compound & symmetry & functional & remark & result \\
\hline
melt-quenched amorphous Cr$_{0.65}$N$_{0.35}$ (2.166 g/cm3) & - & ML-r²SCAN+rVV10 & a learned potential made the glass & tensile modulus 169 GPa \\
LuAcO$_3$ & No. 12 & ML-r²SCAN & - & predicted band gap 3.97 eV \\
film of NbP(001) [I4$_1$md] on Ca$_2$V$_2$O$_7$(001) [P-1] & - & ML-r²SCAN+rVV10 with HSE06 band edges & this method failed a lab check & n-type Schottky barrier 0.63 eV \\
BaMg(MnO3)2 & Fddd & ML-r²SCAN & - & r2SCAN electronic dielectric constant 4.91 \\
amorphous Si52Sr27Ta21 oxynitride with 23% N & - & an ML model of a learned potential & - & mass density ρ$_m$ 4.37 g/cc \\
Ca$_5$Ta$_4$O$_{15}$ & No. 165 & ML-r²SCAN & - & electronic dielectric constant 4.24 \\
Cu$_3$Au(111) bonded to Ti-ended Ti$_2$AlN(0001) & - & ML-r²SCAN+rVV10 & this method failed a lab check & reversible work per unit area to separate the interface into two free surfaces 4.26 J/m^2 \\
NaSbO3/Ba0.5Sr0.5Hf0.25Ti0.75O3 on KTaO3(001) & - & an ML model of a dielectric-dependent hybrid+SOC & this method failed a lab check & electron barrier from the first layer into the second layer 1.43 eV \\